Estimates, from a fitted model

ML-estimated average atomic volume [Å³]
RbFe3As4H2O16: 12.59
SiAu2Mn: 15.78
RePBr8O: 30.8
NaMgSnCo: 20.0
Al2Sn3S6O18F12: 13.86
AsBr3O: 28.3
K7BaLu2Au15O30: 15.17
KIrH4C4S10: 19.16
H14AuC4S2N2Cl2: 11.39
SrSb8As2Se6S10: 25.6
Ba3Te3O4: 24.7
Fe6S7: 15.91
Re7Sr3 (space group P63/mmc): 20.0
BaTb2O4: 15.90
SrMg2In2: 27.9
Ba3Pd2O (space group P4132): 27.8